A fitted model's guesses:

crystal; space group; case; functional; remark; result
amorphous SiO2/HfO2 with an oxide layer of 75% Sc and 25% V; -; -; ML-r2SCAN meta-GGA; "a learned potential made the glass; this method failed a lab check; the HfO2 is largely crystalline"; threshold voltage shift ΔVth -0.151 V
Br6F24Fe2I3Zr; #2; -; ML-PBEsol+U; -; optical dielectric constant 3.17
Be3C6GeSc6 (001) surface; #123; -; ML-r2SCAN meta-GGA; -; surface energy σ 1.39 J/m2
Al3LaSi3; #148; -; ML-HSE06 hybrid DFT; -; estimated VBM–CBM gap 0.00 eV
Ba23CdO32Sr8; #123; -; ML-r2SCAN meta-GGA; -; estimated VBM–CBM gap 2.22 eV
InNbO6Sr2 (-213) surface; #2; from the bulk band edges; ML-HSE06 hybrid DFT; -; ionization potential (IP) 7.43 eV
Br2Cl2ORbTa; #5; -; ML-r2SCAN+rVV10; -; average electron effective mass 2.13 m₀
face-centered cubic gold; -; dilute Se impurity; ML-r2SCAN meta-GGA; -; ΔH_sol (elemental solute reference) 1.04 eV
NbRuAs; F-43m; -; ML-HSE06 hybrid DFT; -; optical dielectric constant 17.7
melt-quenched amorphous Te0.44Si0.33Sb0.23; -; -; ML-r2SCAN+D3; a learned potential made the glass; estimated Eg (without band tails) 1.13 eV
Ba2SSe (10-14) surface; #166; -; ML-r2SCAN+rVV10; -; ionization potential (IP) 4.43 eV
As7Ga32N3PSb21 (010) surface; #8; -; ML-r2SCAN meta-GGA; -; ionization potential (IP) 4.89 eV
amorphous Ge21S41Te38; -; -; ML-HSE06 hybrid DFT; a learned potential made the glass; estimated Eg (without band tails) 1.87 eV
Ag3Pd2Zr3 (061) surface; #63; -; ML-r2SCAN+rVV10; -; surface energy σ 1.70 J/m2
As2BaO6; #15; substitutional sulfur impurity at the arsenic site (S_{As}); ML-HSE06 hybrid DFT; further charges may be stable; ε(0/-) − Ev 3.69 eV
BaCd (110) surface; #221; -; ML-r2SCAN meta-GGA; -; surface energy σ 0.47 J/m2
Pt in hcp Co at 550 K; -; -; ML-r2SCAN meta-GGA; -; grain-boundary segregation free energy ΔG_seg -0.25 eV
half-Heusler NiSbY; -; substitutional oxygen impurity at the antimony site (O_{Sb}); ML-HSE06 hybrid DFT; further charges may be stable; ε(0/-) − Ev 0.27 eV
gallium(III) oxide (Ga2O3); #167; (11-20)-oriented surface, from the bulk band edges; ML-r2SCAN meta-GGA; -; ionization potential (IP) 8.27 eV
Ra2Pt3O8; C2/m; -; ML-r2SCAN meta-GGA; -; B0 109 GPa
Im-3m Mo(110) on P-3m1 CaI2(0001), fit 2; -; -; ML-r2SCAN+rVV10 with HSE06 band edges; this method failed a lab check; n-SBH 1.03 eV
Nb2O5 (100)/LaYO3 (001) heterojunction, coincidence cell 2; -; -; ML-r2SCAN+rVV10 with HSE06 band edges; -; valence band offset ΔEv (positive if lower in LaYO3) -0.57 eV
TbNi3C; Cmm2; -; ML-r2SCAN meta-GGA; 4f levels left out; estimated VBM–CBM gap 0.00 eV
HSbTi (001) surface; #129; -; ML-rev-vdW-DF2; -; WF 4.66 eV